Estimated by a model fitted to DFT

At the ML-estimated r2SCAN+rVV10 level, a hexagonal strontium(0001)/trigonal AgScSe2(10-14) junction (remark: this method failed a lab check: work of separation) shows a work of separation of 1.7 J/m².